Machine-learning estimates:

We ran ML-r2SCAN on Sc3RuGaAl2Mg2 (Amm2) and found that its E_f is -0.44 eV per atom.